formula; symmetry; system; method; result
Cr2VIr8; P3m1; -; ML-r2SCAN; Drude plasma energy ħΩ_p 4.1 eV
tetragonal PSU; P4/nmm, #129; neutral V_S, S-rich; ML-r2SCAN+rVV10; ΔE_f 3.6 eV
Sr3Ta2SbIrN3; C2/m; -; ML-r2SCAN; predicted energy gap 0.0 eV
monolayer ZrNCl on Cu(110); -; -; ML-r2SCAN+rVV10; W_ad (unrelaxed) 0.5 J m⁻²